Calculated results with some random noise added

beta-Ga$_{2}$O$_{3}$ (C2/m), $\mathrm{Li_{Ga}}$-$\mathrm{In_{Ga}}$ associate | approximate HSE06 (remark: the host may rearrange around In_Ga–Li_Ga(+1)) | binding energy (positive if they attract) (In_Ga(0) + Li_Ga(+1) → In_Ga–Li_Ga(+1)) -0.21 eV
monoclinic HfO2 (P21/c), Ti on Hf's site next to interstitial H | approximate HSE06 | binding energy (positive if they attract) (between neutral defects) 2.1 eV
4H-CSi, $\mathrm{v_{C}}$-$\mathrm{As_{Si}}$ associate | approximate HSE06 | binding energy (positive if they attract) (As_Si(+1) + v_C(-2) → As_Si–v_C(-1)) 3.01 eV
AlN, $\mathrm{Y_{Al}}$-$\mathrm{C_{N}}$ associate | approximate HSE06 (remark: C_N–Y_Al(+4) may not be converged; C_N(+5) may not be converged) | binding energy (positive if they attract) (Fermi level at the valence band's top) 0.85 eV
wurtzite GaN (P63mc), Be on Ga's site next to interstitial Be | approximate HSE06 | binding energy (positive if they attract) (between neutral defects) 4.95 eV